Machine-learning estimates, not calculations

According to estimated r²SCAN+rVV10, B2 YAg(111) with a δ-NbN(100) overlayer has a work of separation (WoS) of 1.9 J/m^2.
At the estimated r²SCAN+rVV10 level, cubic GaSb(110) with a tetragonal Ba₂SnO₄(001) overlayer shows a work of separation (WoS) of 0.3 J/m^2.